| Crystal | Space group | Method | Remark | Result |
|---|---|---|---|---|
| interface between amorphous TaYO4 and ML WS2 | - | ML-r2SCAN with hybrid band edges | a learned potential made the glass; this method failed a lab check | conduction band offset (CBO, the insulator relative to the semiconductor) 1.77 eV |
| junction between Zn0.25Mg0.75S0.5625Se0.4375 and CdS1−xTex (x = 0.125), pseudomorphic on Ge(110) | - | ML-HSE06 with spin–orbit coupling | this method failed a lab check | valence-band offset (first layer minus the second layer) -0.90 eV |
| a-Zn0.66Sc0.26W0.08O1.29 | - | ML-r2SCAN+rVV10 | a learned potential made the glass | E_form -2.28 eV/atom |
| monoclinic ordered Ta0.75Nb0.25Sn(001) surface | P2_1/m | ML-RPBE | - | E_ad of H using RPBE -0.24 eV |
| amorphous HfO2–Fe3Ti interface, with 2 O/nm² at the interface | - | ML-DFT-r2SCAN | a learned potential made the glass; this method failed a lab check | WF_eff 4.02 eV |
| rhombohedral NaScW10S21 | R-3m | ML-DFT-r2SCAN | - | high-frequency dielectric constant ε_∞ (r2SCAN) 8.8 |
| orthorhombic Li4SrAl | Cmcm | ML-r2SCAN+rVV10 | - | α_V/3 at 300 K 27.3 10⁻⁶/K |
| cubic Ti4Cd2N(111) surface | Fd-3m | ML-r2SCAN+rVV10 | - | surface energy σ 1.58 J/m^2 |
| tetragonal Y2In2GaAg3(100) surface | P-42m | ML-RPBE | - | E_ad of H using RPBE -0.32 eV |
| orthorhombic V2Fe3Si5Tc2 | Amm2 | ML-DFT-r2SCAN | - | estimated bandgap 0.00 eV |
| orthorhombic Nd11Rh4In9 | Cmmm | ML-DFT-r2SCAN | - | shear modulus 31.4 GPa |
| ML MoTe2/In(101) | - | ML-r2SCAN+rVV10 | - | unrelaxed separation energy per unit area 0.45 J/m^2 |